Within ML-r2SCAN+rVV10 with HSE06 band edges, the TbMg (110)/K₂SnCl₆ (111) interface (remark: this method failed a lab check; 4f levels left out) is found to have an n-SBH of -0.34 eV.
the PdSb₂ (100)/ZnSe (110) interface was studied in ML-r2SCAN+rVV10 with HSE06 band edges (remark: this method failed a lab check), where its n-SBH equals 1.19 eV.
the ZrW₂ (110)/AlSb (110) interface was studied in ML-r2SCAN+rVV10 with HSE06 band edges (remark: this method failed a lab check), where its n-SBH equals 0.85 eV.
the Cr (100)/Pb₂ZrTiO₆ (110) [perovskite (100)] interface was studied in ML-r2SCAN+rVV10 with HSE06 band edges (remark: this method failed a lab check), where its n-SBH equals 0.49 eV.
Pm-3m TiRe(100) on Fd-3m Si(100) was studied in ML-r2SCAN+rVV10 with HSE06 band edges (remark: this method failed a lab check), where its n-SBH equals 0.46 eV.
Cmcm ScGe(010) on Pm-3m LaAlO3(110) was studied in ML-r2SCAN+rVV10 with HSE06 band edges (remark: this method failed a lab check), where its n-SBH equals 0.51 eV.
Within ML-r2SCAN+rVV10 with HSE06 band edges, Im-3m Ta(110) on Pmc21 AlGaN2(100) [wurtzite (11-20)] (remark: this method failed a lab check) is found to have an n-SBH of 1.53 eV.
Pnma Pt2Ge3(001) on P42/mnm NiF2(100) was studied in ML-r2SCAN+rVV10 with HSE06 band edges (remark: this method failed a lab check), where its n-SBH equals 2.55 eV.
Within ML-r2SCAN+rVV10 with HSE06 band edges, the FeCo (110)/AlF₃ (112̄0) interface (remark: this method failed a lab check) is found to have an n-SBH of 3.29 eV.
Within ML-r2SCAN+rVV10 with HSE06 band edges, Fm-3m Ca(110) on I4mm BaSrTi2O6(110) [perovskite (100)] (remark: this method failed a lab check) is found to have an n-SBH of -0.06 eV.
Fm-3m TiN(100) on Cmcm Ca3VN3(001) was studied in ML-r2SCAN+rVV10 with HSE06 band edges (remark: this method failed a lab check), where its n-SBH equals 0.53 eV.
the PdCoO₂ (011̄5)/SrS (100) interface was studied in ML-r2SCAN+rVV10 with HSE06 band edges (remark: this method failed a lab check), where its n-SBH equals 1.46 eV.
the TaN (112̄0) [P6̄2m]/SrMg₂As₂ (0001) interface, coincidence cell 3 was studied in ML-r2SCAN+rVV10 with HSE06 band edges (remark: this method failed a lab check), where its n-SBH equals 1.67 eV.
the MoN (112̄0)/InSb (100) interface was studied in ML-r2SCAN+rVV10 with HSE06 band edges (remark: this method failed a lab check), where its n-SBH equals -0.10 eV.
Within ML-r2SCAN+rVV10 with HSE06 band edges, the PdTe (101̄0)/WS₂ (0001) interface (remark: this method failed a lab check) is found to have an n-SBH of 1.00 eV.
the PtSb (101̄0)/BaAu₂O₄ (110) interface was studied in ML-r2SCAN+rVV10 with HSE06 band edges (remark: this method failed a lab check), where its n-SBH equals 1.13 eV.